At ambient conditions the ML-estimated atomic volume of Am2Cr3As2Cl4O7 is 16.2 Å³ per atom.